These calculated values have been blurred a little, so none is exact.

Entry for a Pmn2$_{1}$ Ag$_{3}$AsS$_{4}$(110)/P2$_{1}$/c HfO$_{2}$(10$\bar{1}$) junction: approximate r2SCAN+rVV10 with HSE06 band edges CBO (Ag$_{3}$AsS$_{4}$ relative to HfO$_{2}$) = -2.1 eV.
Applied to a Fm$\bar{3}$m PbS(100)/P2$_{1}$2$_{1}$2$_{1}$ Rb$_{2}$S$_{5}$(001) junction, approximate r2SCAN+rVV10 with HSE06 band edges gives the CBO (PbS relative to Rb$_{2}$S$_{5}$) as -1.30 eV.
Our approximate r2SCAN+rVV10 with HSE06 band edges estimate of the CBO (MoTe$_{2}$ relative to RbLaSe$_{2}$) for a P6$_{3}$/mmc MoTe$_{2}$(0001)/R$\bar{3}$m RbLaSe$_{2}$(11$\bar{2}$0) junction is -1.1 eV.
The approximate r2SCAN+rVV10 with HSE06 band edges number for the CBO (La$_{2}$O$_{3}$ relative to GaAs) of a P$\bar{3}$m1 La$_{2}$O$_{3}$(0001)/F$\bar{4}$3m GaAs(111)B junction is 1.7 eV.
The CBO (Ge$_{2}$Sb$_{2}$Te$_{5}$ relative to CaCd$_{2}$As$_{2}$) obtained with approximate r2SCAN+rVV10 with HSE06 band edges for a P$\bar{3}$m1 Ge$_{2}$Sb$_{2}$Te$_{5}$(0001)/P$\bar{3}$m1 CaCd$_{2}$As$_{2}$(0001) junction is about -1.23 eV.
Next is an Immm CsO(010)/Pnma GeS(100) junction, where approximate r2SCAN+rVV10 with HSE06 band edges puts the CBO (CsO relative to GeS) at about 1.4 eV.
Going by approximate r2SCAN+rVV10 with HSE06 band edges, the CBO (GeTe relative to MgGeP$_{2}$) for a Fm$\bar{3}$m GeTe(100)/I$\bar{4}$2d MgGeP$_{2}$(001) junction should be about -1.6 eV.
For Fm-3m GeTe(110) on R-3m B6As(10-11), the CBO (GeTe relative to B$_{6}$As) at the approximate r2SCAN+rVV10 with HSE06 band edges level of theory is about -1.2 eV.
The approximate r2SCAN+rVV10 with HSE06 band edges result for the CBO (WS$_{2}$ relative to SnSe$_{2}$) of a P6$_{3}$/mmc WS$_{2}$(0001)/P$\bar{3}$m1 SnSe$_{2}$(0001) junction is 0.91 eV.
With the approximate r2SCAN+rVV10 with HSE06 band edges functional, the CBO (AlAs relative to FeSi) for a F$\bar{4}$3m AlAs(110)/P2$_{1}$3 FeSi(110) junction works out to 0.3 eV.
This section concerns Fd-3m Ge(110) on R-3c AlF3(10-14), whose CBO (Ge relative to AlF$_{3}$) in approximate r2SCAN+rVV10 with HSE06 band edges is -2.40 eV.
This section concerns a Cc Cu$_{2}$SiSe$_{3}$(010)/F$\bar{4}$3m ScPtSb(110) junction, whose CBO (Cu$_{2}$SiSe$_{3}$ relative to ScPtSb) in approximate r2SCAN+rVV10 with HSE06 band edges is about -0.55 eV.
Within the approximate r2SCAN+rVV10 with HSE06 band edges approximation, the CBO (SiO$_{2}$ relative to ZnSnF$_{6}$) for a P4$_{1}$2$_{1}$2 SiO$_{2}$(101)/R$\bar{3}$ ZnSnF$_{6}$(01$\bar{1}$2) junction takes the value 2.84 eV.
Question: For Fm-3m Xe(110) on Ibam SiSe2(010), what is the CBO (Xe relative to SiSe$_{2}$) in approximate r2SCAN+rVV10 with HSE06 band edges? Answer: 1.8 eV.
